Estimated by a model fitted to DFT

Task: estimate the ML-estimated r2SCAN+rVV10 result for I-42m Ag2BaGeS4(100) on P63mc PbI2(0001) [4H polytype].
Answer: ideal work of separation (W_sep) 0.2 J/m2

Q: What does ML-estimated r2SCAN+rVV10 give for Se(10-10) [P3121] deposited on ZnV2O6(10-1) [C2/m]?
A: The ideal work of separation (W_sep) is 0.25 J/m2.

Q: What does ML-estimated r2SCAN+rVV10 give for HfC(100) [Fm-3m] deposited on LaSe(100) [Fm-3m]?
A: The ideal work of separation (W_sep) is 1.17 J/m2.

Q: What does ML-estimated r2SCAN+rVV10 give for Fm-3m LaH2(111) on P-3m1 Hf2N2S(0001) (remark: this method failed a lab check: work of separation)?
A: The ideal work of separation (W_sep) is 1.46 J/m2.

Task: estimate the ML-estimated r2SCAN+rVV10 result for scheelite-type PbWO4(101) covered by Ag(001) (remark: this method failed a lab check: a work of adhesion's change between two substrates).
Answer: separation work 0.6 J/m2

Q: What does ML-estimated r2SCAN+rVV10 give for MoP(10-10) [P-6m2] deposited on MnO2(100) [P42/mnm] (remark: this method failed a lab check: work of separation)?
A: The ideal work of separation (W_sep) is 1.38 J/m2.

Q: What does ML-estimated r2SCAN+rVV10 give for antifluorite-type Li2O(111) covered by Al(001) (remark: this method failed a lab check: a work of adhesion's change between two substrates)?
A: The separation work is 0.45 J/m2.

Task: estimate the ML-estimated r2SCAN+rVV10 result for P6/mmm YbSi2(10-11) on F-43m GaAs(110) (remark: this method failed a lab check: work of separation).
Answer: ideal work of separation (W_sep) 1.24 J/m2

Q: What does ML-estimated r2SCAN+rVV10 give for Mg(0001) [P63/mmc] deposited on WC(10-11) [P-6m2]?
A: The ideal work of separation (W_sep) is 2.62 J/m2.

Task: estimate the ML-estimated r2SCAN+rVV10 result for R-3m Sb(0001) on F-43m GaSb(111)A (remark: this method failed a lab check: work of separation).
Answer: ideal work of separation (W_sep) 0.57 J/m2

Q: What does ML-estimated r2SCAN+rVV10 give for MoS2(0001) [R3m] deposited on GdScO3(100) [Pnma]?
A: The ideal work of separation (W_sep) is 0.46 J/m2.

Task: estimate the ML-estimated r2SCAN+rVV10 result for SrHg(111) [Pm-3m] deposited on Ba2ZnN2(001) [I4/mmm] (remark: this method failed a lab check: work of separation).
Answer: ideal work of separation (W_sep) 0.85 J/m2

Q: What does ML-estimated r2SCAN+rVV10 give for VTc(110) [Pm-3m] deposited on ScPd3(100) [Pm-3m]?
A: The ideal work of separation (W_sep) is 3.99 J/m2.

Q: What does ML-estimated r2SCAN+rVV10 give for CuAlS2(101) [I-42d] deposited on BaMg2Sb2(0001) [P-3m1]?
A: The ideal work of separation (W_sep) is 0.7 J/m2.

Task: estimate the ML-estimated r2SCAN+rVV10 result for Ir(100) [Fm-3m] deposited on ZnF2(101) [P42/mnm] (remark: this method failed a lab check: work of separation).
Answer: ideal work of separation (W_sep) 1.07 J/m2

Q: What does ML-estimated r2SCAN+rVV10 give for Ba3As2O8(0001) [R-3m] deposited on RuGe(100) [P213]?
A: The ideal work of separation (W_sep) is 0.65 J/m2.

Task: estimate the ML-estimated r2SCAN+rVV10 result for WN(10-10) [P-6m2] deposited on ZrN(100) [Fm-3m].
Answer: ideal work of separation (W_sep) 2.44 J/m2

Q: What does ML-estimated r2SCAN+rVV10 give for Mo(110) [Im-3m] deposited on ZrH2(101) [I4/mmm]?
A: The ideal work of separation (W_sep) is 3.43 J/m2.

Q: What does ML-estimated r2SCAN+rVV10 give for HfH2(112) [I4/mmm] deposited on WS2(0001) [P63/mmc] (remark: this method failed a lab check: work of separation)?
A: The ideal work of separation (W_sep) is 1.03 J/m2.

Q: What does ML-estimated r2SCAN+rVV10 give for Ag(001) on Sn-ended Zr2SnC(0001) (211 MAX structure) (remark: this method has passed no lab check, and failed one on pairs that react)?
A: The separation work is 2.01 J/m2.

Task: estimate the ML-estimated r2SCAN+rVV10 result for ζ-Fe2N-type V2C(111) covered by Co(0001) (remark: this method has passed no lab check, and failed one on pairs that react).
Answer: separation work 3.9 J/m2

Task: estimate the ML-estimated r2SCAN+rVV10 result for rock salt-type VN(001) covered by Cd(0001) (remark: this method has passed no lab check, and failed one on pairs that react).
Answer: separation work 0.91 J/m2

Task: estimate the ML-estimated r2SCAN+rVV10 result for La(100) [Fm-3m] deposited on Ti5Si3(0001) [P63/mcm].
Answer: ideal work of separation (W_sep) 2.66 J/m2

Q: What does ML-estimated r2SCAN+rVV10 give for I-4 Ni3P(110) on P63/mmc Sm(0001)?
A: The ideal work of separation (W_sep) is 3.16 J/m2.

Task: estimate the ML-estimated r2SCAN+rVV10 result for TaB2(10-12) [P6/mmm] deposited on YTaO4(11-1) [P2/c] (remark: this method failed a lab check: work of separation).
Answer: ideal work of separation (W_sep) 1.85 J/m2

Q: What does ML-estimated r2SCAN+rVV10 give for RuAl(110) on ZrSi(111) (FeB structure) (remark: this method has passed no lab check, and failed one on pairs that react)?
A: The separation work is 3.59 J/m2.

Task: estimate the ML-estimated r2SCAN+rVV10 result for V6C5(0001) [P3112] deposited on ScB12(111) [Fm-3m].
Answer: ideal work of separation (W_sep) 5.92 J/m2

Task: estimate the ML-estimated r2SCAN+rVV10 result for PbTe(110) [Fm-3m] deposited on KLaO2(0001) [R-3m].
Answer: ideal work of separation (W_sep) 0.32 J/m2

Q: What does ML-estimated r2SCAN+rVV10 give for Fm-3m Ag(110) on Pm-3m NiAl(110)?
A: The ideal work of separation (W_sep) is 2.52 J/m2.

Q: What does ML-estimated r2SCAN+rVV10 give for Pnma SrHfO3(001) on Fm-3m PbS(110)?
A: The ideal work of separation (W_sep) is 1.13 J/m2.

Q: What does ML-estimated r2SCAN+rVV10 give for Nb2AlC(0001) [P63/mmc] deposited on Ho(10-11) [P63/mmc]?
A: The ideal work of separation (W_sep) is 3.38 J/m2.

Q: What does ML-estimated r2SCAN+rVV10 give for PtGe2(010) [Pnnm] deposited on WO3(001) [P4/nmm] (remark: this method failed a lab check: work of separation)?
A: The ideal work of separation (W_sep) is 0.62 J/m2.